# Approximate values from a learned model (not first-principles results)

Q: What does ML-r²SCAN+rVV10 give for a film of PtS (101) [P4_2/mmc] on ScF3 (110) [Pm-3m], lattice match 2 (remark: this method failed a lab check)?
A: The work of separation is 0.65 J/m².

Q: What does ML-r²SCAN+rVV10 give for a film of Li2Te (110) [Fm-3m] on KBr (100) [Fm-3m] (remark: this method failed a lab check)?
A: The work of separation is 0.29 J/m².